According to ML-r2SCAN+rVV10, the (100) face of BaAg2GeS4 (I222, no. 23) has an ionization energy of 5.38 eV. According to ML-r2SCAN+rVV10, Ag2PdBr6 (R-3, no. 148) has a hole effective mass mp* of 2.58 m_e. According to ML-r2SCAN+rVV10, Fm-3m Mg2Si(111) on P63/mmc MoTe2(0001) (remark: this method failed a lab check) has a work of separation W_sep of 0.45 J/m2. At the ML-r²SCAN level, La3ZrCo7Cu2 (Imm2, no. 44) shows a Drude plasma energy ħΩ_p of 2.01 eV. According to ML-r²SCAN, Na3Ba(CO3)(PO4) (P21/m) (remark: without LO-TO splitting) has a highest-frequency Γ mode without LO–TO splitting of 1473 cm-1. According to ML-r2SCAN with HSE06 band edges, TiCu2Al on BP(001) (remark: this method failed a lab check) has an electron injection barrier of 0.97 eV. According to ML-r²SCAN, La9ScZnNi4 (P4mm, no. 99) has a G of 15.1 GPa. At the ML-r²SCAN level, Li2ZnNb4O12 (P1, no. 1) shows a high-frequency dielectric constant of 5.04.